| compound | symmetry | system | functional | remark | result |
|---|---|---|---|---|---|
| monolayer MoSe2 on NbS2 | - | - | ML-r2SCAN+rVV10 | - | work of adhesion W_adh for rigid separation 0.36 J/m² |
| K2YNpTe4 | P2/m, No. 10 | V_Te | ML-DD-RSH-CAM | further charges may be stable | (0/−1) defect level above the top of the valence band 2.13 eV |
| Au7Pt5 | C2/m, No. 12 | Au vacancy migration, path: the easiest | ML-r2SCAN on a learned potential's paths | - | activation barrier for hopping 0.83 eV |
| melt-quenched amorphous As17B30Te53 | - | - | ML-r2SCAN with HSE06's shift | a learned potential made the glass; this method failed a lab check | estimated band gap energy by the Tauc method 1.03 eV |
| RhZn3As3 | P21, No. 4 | - | ML-r2SCAN | - | estimated VBM–CBM gap 0.00 eV |
| Al0.5Ga0.5As0.625P0.375/AlxGa1−xAs (x = 0.9375) heterojunction, coherently strained to (110)-oriented GaAs | - | - | ML-HSE06+SOC | this method failed a lab check | conduction band offset (Al0.9375Ga0.0625As relative to Al0.5Ga0.5As0.625P0.375) -0.12 eV |
| Ti7MoN8(100) | Fm-3m, No. 225 | - | ML-BEEF-vdW, on RPBE's structures | - | BEEF-vdW hydrogen adsorption energy E_ads -0.39 eV |
| P-6m2 MoP(10-10) on R3m InGaZnO4(11-20) | - | - | ML-r2SCAN+rVV10 with HSE06 band edges | this method failed a lab check | Schottky barrier height for electrons 0.06 eV |